Within ML-r2SCAN, K₁₀Pu₅Mg₃Cd₂S₂₀ in P2/m is found to have a hole density of states mass of 2.96 m_e.

BiInSeS2 in P21/m was studied in ML-r2SCAN+rVV10, where its cohesive energy with spin-orbit coupling equals 3.14 eV/atom.

NaTaN₂ in R3̄m was studied in ML-r2SCAN shifted to the HSE06 gap, where its refractive index at 589 nm (across c) equals 3.31.

Within ML-r2SCAN+rVV10 shifted to the HSE06 gap, Ce₂SiAt₂ in P3̄m1 is found to have a refractive index at 589 nm (across c) of 2.63.

Ca₃(PO₄)₂ in C2/c (T = 300 K) was studied in ML-r2SCAN, where its lattice thermal conductivity equals 1.60 W/(m K).

Within ML-r2SCAN+rVV10 and r2SCAN, Cd₂MgTe₃ in Cc is found to have an electron polaron binding of 9 meV.

Within ML-r2SCAN, Ba₆Mg₆CoNi₂N₉ in I222 is found to have a vibrational free energy (1000 K) of -302 meV/atom.

Within ML-r2SCAN, Sr₂Al₁₁Zn₂In₂Pd₄ in P6₃mc is found to have a sunlight absorbed by an opaque piece of 36.1 %.

Within ML-r2SCAN+rVV10, La₄NdTe₅ in I4/mmm is found to have a Debye temperature of 198 K.

MoO3 in Pbcm was studied in ML-r2SCAN shifted to the HSE06 gap, where its refractive index at 589 nm (along c) equals 2.49.

Ni₂Pd₅Au in P1 was studied in ML-r2SCAN, where its unscreened plasma energy of free electrons equals 4.56 eV.

FeCa2(CN2)Br3 in Fd-3m was studied in ML-r2SCAN, where its Debye temperature of the mean phonon frequency equals 606 K.